The numbers that follow are not calculations or measurements: all are machine-learned estimates of what the specified method would give. Some random noise has been added.

Checked the surrogate DFT-HSE06 binding energy (positive if they attract) (between neutral defects) for Co on Si's site next to interstitial Au in zinc-blende SiGe (F-43m, an ordered alloy) and got about 1.9 eV.
For a system consisting of a nearest-neighbor Cd_Ge–Mo_Ge pair in diamond-cubic Ge (Fd-3m), the surrogate DFT-HSE06 E_bind for neutral defects (isolated defects minus complex) is 0.2 eV.
With surrogate DFT-r2SCAN, the segregation energy (final minus initial energy as the dopant leaves the semiconductor interior for the best interface site) for an extra F atom between lattice sites at the HfMo2/SiGe(001) interface (remark: an idealized interface) is -1.16 eV.
The value we adopt for the surrogate DFT-r2SCAN relaxed adhesion energy (work per area to split the interface, minimized over which surface keeps the impurity) of baddeleyite-structured ZrO2(-111) coated with TiN(001), with S at an areal density of 11.3 nm^-2 at the boundary (remark: not checked against measurements) is 0.2 J/m².
The surrogate DFT-r2SCAN result for the segregation energy (negative when the best interface site is more stable than a site inside the semiconductor) of the N_Si substitutional defect sitting between the MoN film and the Si(110) surface (remark: an idealized interface) is -2.5 eV.
For a pair made of a cadmium substitutional and interstitial sulfur in diamond cubic silicon, surrogate DFT-HSE06 gives the E_bind (neutral pair from neutral constituents, energy released on pairing) as 1.56 eV.
Going by surrogate r2SCAN+rVV10, the relaxed work of adhesion for Al(111) on B-terminated HfB2(0001) with F impurities at 6.7e14 cm⁻² where the two meet (remark: this method has passed no lab check, and failed one on pairs that react) should be about 3.26 J/m².
For the pairing energy (isolated neutral defects minus neutral pair, positive if bound) of a single H adatom directly beside one Ca atom in place of a host Mo atom in single-layer MoS2, surrogate DFT-HSE06 yields 1.58 eV.
For Al3Sc(111) on WSi2(001) with B at a dose of 4.9e14 cm^-2 between them (remark: not checked against measurements), the surrogate DFT-r2SCAN work of adhesion (energy per area to part the interface into relaxed surfaces, leaving the impurity where the energy is lower) is 1.9 J/m².
